Rough figures, taken from calculations and perturbed at random

Sn at a Ga site paired with the O vacancy in beta-Ga2O3 in C2/m was studied in approximate HSE06, where its binding energy for Sn_Ga(+1) + v_O(0) → Sn_Ga–v_O(+1) equals 0.17 eV.